A fitted model's guesses (not simulated directly)

Calculations on NaInSiTe4 (I-4) with ML-r²SCAN+rVV10 yield a mean electron effective mass of 0.71 m_e.